formula & space group & method & shear modulus μ [GPa] \\
\hline
SrRhSn4 & I41/a & ML-r²SCAN+rVV10 & 22.7 \\
trigonal Ba2Sr2Hf3Ta8O23 & P-3m1 & ML-r²SCAN & 119 \\